Surrogate-model predictions for materials that may not exist (not simulated directly):

ruthenium aluminide (110) coating on nickel monosilicide (111) | ML-r²SCAN+rVV10 (remark: this method failed a lab check) | work of separation: 3.77 J/m2
monoclinic silver sulphite in P2₁/c, substitutional fluorine impurity at the oxygen site (F_O), in the growth environment that most promotes this defect | ML-r²SCAN with HSE06 band edges (remark: further charges may be stable) | energy of defect formation with the Fermi level at the gap centre: 1.21 eV